Machine-learning estimates, not calculations

silicon, interstitial Cr next to interstitial Si by ML-predicted HSE06 -> binding energy, neutral complex from neutral partners 2.28 eV